a-Si20.5Al17.6B2O38.9N21
functional: ML-r2SCAN+rVV10
remark: a learned potential made the glass
density: 2.84 g cm⁻³

amorphous Lu61Y22P17
functional: ML-r2SCAN
remark: a learned potential made the glass
density: 8.73 g cm⁻³